Neural-network predictions for real and hypothetical materials (not calculations).

When bilayer CrVSe4 is calculated with ML-r2SCAN+rVV10 (remark: this method failed a lab check), the work of separation is 0.374 J/m². We ran ML-r2SCAN+rVV10 on bilayer GeS (remark: this method failed a lab check) and found that its work of separation is 0.461 J/m². When two-layer SnPHO3 is calculated with ML-r2SCAN+rVV10 (remark: this method failed a lab check), the work of separation is 0.320 J/m². We ran ML-r2SCAN+rVV10 on two-layer Cu3In2S6 (remark: this method failed a lab check) and found that its work of separation is 0.400 J/m². When two-layer CrNbCl4 is calculated with ML-r2SCAN+rVV10 (remark: this method failed a lab check), the work of separation is 0.218 J/m². We ran ML-r2SCAN+rVV10 on two-layer SrB2Te6 (remark: this method failed a lab check) and found that its work of separation is 0.333 J/m². When two-layer MgCu3Cl2(OH)6 is calculated with ML-r2SCAN+rVV10 (remark: this method failed a lab check), the work of separation is 0.740 J/m². We ran ML-r2SCAN+rVV10 on two-layer Nb2CuS4 (remark: this method failed a lab check) and found that its work of separation is 0.404 J/m². We ran ML-r2SCAN+rVV10 on two-layer As2S3 (remark: this method failed a lab check) and found that its work of separation is 0.261 J/m². When two-layer Nb3TeBr7 is calculated with ML-r2SCAN+rVV10 (remark: this method failed a lab check), the work of separation is 0.247 J/m². When two-layer ThNBr is calculated with ML-r2SCAN+rVV10 (remark: this method failed a lab check), the work of separation is 0.368 J/m². When two-layer NbOCl2 is calculated with ML-r2SCAN+rVV10 (remark: this method failed a lab check), the work of separation is 0.218 J/m².